At the ML-HSE06 on a learned potential's paths level, interstitial sodium (Na_i) diffusion in Na2UO4 (sodium monouranate) [I4/mmm, No. 139] (ion charge: 1, path: the easiest) shows a migration barrier of 0.35 eV.
At the ML-HSE06 on a learned potential's paths level, migration of the oxygen vacancy in SnO (tin monoxide) [Pnma, No. 62] (ion charge: -2, path: the easiest) shows a migration barrier of 0.72 eV.
At the ML-r2SCAN on a learned potential's paths level, interstitial oxygen (O_i) diffusion in Ti4Cu2O [Fd-3m, No. 227] (path: the easiest) shows a migration barrier of 1.86 eV.
At the ML-HSE06 on a learned potential's paths level, O migration by the vacancy mechanism in Li4FeTaO6 [C2] (charge: -2, path: the easiest) shows a migration barrier of 0.90 eV.
At the ML-r2SCAN+rVV10 on a learned potential's paths level, interstitial sodium (Na_i) diffusion in NaCuSnTe2 [Pnma, No. 62] (ion charge: 2, path: the easiest) shows a migration barrier of 0.19 eV.
At the ML-r2SCAN on a learned potential's paths level, migration of the nickel vacancy in Zr3Ni3C [Fd-3m, No. 227] (path: the easiest) shows a migration barrier of 1.30 eV.
According to ML-HSE06 on a learned potential's paths, migration of the sulfur vacancy in KNaCu6S4 [P21, No. 4] (path: the easiest) has a migration barrier of 0.84 eV.
According to ML-HSE06 on a learned potential's paths, interstitial bismuth (Bi_i) diffusion in Bi2SO5 [P-1, No. 2] (ion charge: 4, path: the easiest) has a migration barrier of 0.57 eV.
According to ML-r2SCAN on a learned potential's paths, migration of the oxygen vacancy in ZnIn2O4 (zinc indate) [Fd-3m, No. 227] (ion charge: -2, path: the easiest) has a migration barrier of 1.17 eV.
According to ML-r2SCAN on a learned potential's paths, migration of the calcium vacancy in Ca3C4 [P4/mnc, No. 128] (path: the easiest) has a migration barrier of 0.88 eV.
At the ML-r2SCAN on a learned potential's paths level, migration of the sulfur vacancy in Pd5AgS [P4/mmm, No. 123] (path: the easiest) shows a migration barrier of 2.34 eV.
According to ML-r2SCAN on a learned potential's paths, migration of the oxygen vacancy in Sr2TeO4 [I4/mmm, No. 139] (ion charge: -2, path: the easiest) has a migration barrier of 0.59 eV.
At the ML-r2SCAN+rVV10 on a learned potential's paths level, migration of the yttrium vacancy in Y3Sb2Te [Immm, No. 71] (path: the easiest) shows a migration barrier of 2.19 eV.
According to ML-r2SCAN on a learned potential's paths, Ba migration by the vacancy mechanism in Ba8SnTi7O24 [Ama2] (charge: 2, path: the easiest) has a migration barrier of 3.94 eV.
According to ML-HSE06 on a learned potential's paths, Y migration by the interstitial mechanism in Y3Mg2VS8 [I-4] (charge: 1, path: the easiest) has a migration barrier of 1.34 eV.
At the ML-r2SCAN+rVV10 on a learned potential's paths level, migration of the tellurium vacancy in Na5Li5TeSe [Pmma, No. 51] (path: the easiest) shows a migration barrier of 1.53 eV.
According to ML-r2SCAN on a learned potential's paths, migration of the barium vacancy in Ba2RhO4 [I4/mmm, No. 139] (path: the easiest) has a migration barrier of 1.88 eV.
At the ML-HSE06 on a learned potential's paths level, Mo migration by the interstitial mechanism in NbMoSe4 [Pmmn] (charge: 2, path: the easiest) shows a migration barrier of 0.97 eV.
At the ML-HSE06 on a learned potential's paths level, interstitial cesium (Cs_i) diffusion in CsErSe2 [P63/mmc, No. 194] (ion charge: 1, path: the easiest) shows a migration barrier of 0.15 eV.
At the ML-r2SCAN on a learned potential's paths level, interstitial barium (Ba_i) diffusion in BaTiS3 (barium titanium sulfide) [P4mm, No. 99] (ion charge: 2, path: the easiest) shows a migration barrier of 0.83 eV.
According to ML-r2SCAN on a learned potential's paths, Ac migration by the vacancy mechanism in AcFeN3 [C2/m] (charge: 3, path: the easiest) has a migration barrier of 1.90 eV.
According to ML-r2SCAN on a learned potential's paths, migration of the cobalt vacancy in Mg7Ga8Co8Pt [P2/c, No. 13] (path: the easiest) has a migration barrier of 1.49 eV.
According to ML-r2SCAN on a learned potential's paths, interstitial tantalum (Ta_i) diffusion in Ta3Si [Cmcm, No. 63] (path: the easiest) has a migration barrier of 0.37 eV.
According to ML-HSE06 on a learned potential's paths, migration of the oxygen vacancy in RaCO3 (radium carbonate) [P21/m, No. 11] (ion charge: -2, path: the easiest) has a migration barrier of 0.48 eV.